Machine-learning estimates, not calculations

{"formula": "4H-SiC", "case": "Be_Si–Pd_C center", "xc": "surrogate HSE06", "association energy (isolated defects minus complex) for neutral pair from neutral constituents [eV]": 4.21}